Calculated results with some random noise added

Calculations on the 1NN complex of substitutional Cl on the Te site with one Ag atom in place of a host Cd atom in zinc-blende CdTe (F-43m) with approximate HSE06 yield a pair binding energy for a Fermi level at mid-gap of 0.79 eV. Calculations on the In monovacancy and Mg on the In sublattice side by side in bixbyite In2O3 with approximate HSE06 yield a ε(0/-1) above the valence band maximum of 1.62 eV. Calculations on a nearest-neighbor pair of the nitrogen vacancy and silicon replacing a gallium atom in wurtzite GaN with approximate HSE06 yield a location of ε(+1/0) above the valence band edge of 2.64 eV. With approximate r2SCAN, we obtain for hafnium migration by the interstitial mechanism in SiGe (F-43m) (ordered zinc-blende, charge 0, unpaired electrons: 2) (remark: If the spin changes on the way, to 0 unpaired electrons, the barrier in HSE06 could be as low as 1.75 eV) a long-range migration barrier (in all three dimensions) of 1.57 eV.